- ordered Ba0.4Ca0.6NiSe2O8 (No. 1), (01-1) face, from the bulk band edges: ML-r2SCAN+U ionization energy 7.62 eV
- Ag2GeO2S (No. 36), (100) face, from the bulk band edges: ML-r2SCAN+rVV10 ionization energy 5.76 eV
- Sr3Si3S2F15 (No. 166), (0001) face, from the bulk band edges: ML-r2SCAN ionization energy 6.11 eV
- Cu2SO3 (No. 14), (001) face, from the bulk band edges: ML-r2SCAN ionization energy 5.14 eV
- TmCsS2 (No. 194), (0001) face, from the bulk band edges: ML-HSE06 (remark: 4f levels left out) ionization energy 2.09 eV
- SrNdLiS3 (Pnma), (210) surface, from the bulk band edges: ML-HSE06 (remark: 4f levels left out) ionization energy 5.65 eV
- In3MgCa2O9 (No. 15), (310) face, from the bulk band edges: ML-r2SCAN ionization energy 5.94 eV
- GaYBa2S5 (No. 36), (111) face, from the bulk band edges: ML-r2SCAN ionization energy 5.41 eV